Surrogate-model predictions

P6/mmm VB2(10-12) on I4/mmm TaNi2(001) was studied in ML-estimated r2SCAN+rVV10, where its work per unit area to separate the interface into two free surfaces equals 5.27 J/m².

Within ML-estimated r2SCAN+rVV10, CaMgC<sub>2</sub>O<sub>6</sub>(10-11) covered by RbO(011) is found to have a work per unit area to separate the interface into two free surfaces of 0.64 J/m².

Cu<sub>3</sub>Al(100) covered by ThRh<sub>3</sub>(111) was studied in ML-estimated r2SCAN+rVV10, where its work per unit area to separate the interface into two free surfaces equals 3.56 J/m².

Within ML-estimated r2SCAN+rVV10, Ru(10-11) covered by TiSb<sub>2</sub>(112) is found to have a work per unit area to separate the interface into two free surfaces of 3.68 J/m².

Within ML-estimated r2SCAN+rVV10, CdF<sub>2</sub>(110) covered by PbTi<sub>3</sub>O<sub>7</sub>(100) is found to have a work per unit area to separate the interface into two free surfaces of 1.23 J/m².

Ti(0001) in contact with Li<sub>2</sub>O(110) was studied in ML-estimated r2SCAN+rVV10 (remark: this method failed a lab check: a work of adhesion's change between two substrates), where its reversible work per unit area to separate the interface into two free surfaces equals 2.2 J/m².

Within ML-estimated r2SCAN+rVV10, Bi<sub>2</sub>Ru<sub>2</sub>O<sub>7</sub>(111) covered by Zn(0001) is found to have a work per unit area to separate the interface into two free surfaces of 1.33 J/m².

Within ML-estimated r2SCAN+rVV10, Fe<sub>2</sub>B(101) covered by Nb<sub>3</sub>B<sub>2</sub>(100) is found to have a work per unit area to separate the interface into two free surfaces of 4.41 J/m².

Within ML-estimated r2SCAN+rVV10, Co<sub>2</sub>AlSi<sub>2</sub>(0001) covered by Nb<sub>3</sub>Te(111) is found to have a work per unit area to separate the interface into two free surfaces of 3.74 J/m².

CuPd(110) in contact with Sb<sub>2</sub>O<sub>3</sub>(100) was studied in ML-estimated r2SCAN+rVV10 (remark: this method failed a lab check: a work of adhesion's change between two substrates), where its reversible work per unit area to separate the interface into two free surfaces equals 0.75 J/m².

Within ML-estimated r2SCAN+rVV10, GaPO<sub>4</sub>(10-10) covered by tetragonal MoO<sub>2</sub>(101) (remark: this method failed a lab check: work of separation) is found to have a work per unit area to separate the interface into two free surfaces of 1.27 J/m².

Within ML-estimated r2SCAN+rVV10, Cu<sub>3</sub>Al(001) covered by YRh<sub>2</sub>(100) is found to have a work per unit area to separate the interface into two free surfaces of 3.19 J/m².